ML estimates for known or invented materials (not first-principles results).

Compound; Method; Remark; Electron barrier [eV]
PdSn3 on AlN(000-1); ML-r²SCAN with HSE06 band edges; this method failed a lab check; 3.1
YPd3–AlN(0001) interface; ML-r²SCAN with HSE06 band edges; this method failed a lab check; 2.8
Ti3Pt5 on Si(110), with segregated Ge; ML-r²SCAN with HSE06 band edges; this method failed a lab check; 0.6
Pt7Cu–AlN(0001) interface; ML-r²SCAN with HSE06 band edges; this method failed a lab check; 3.4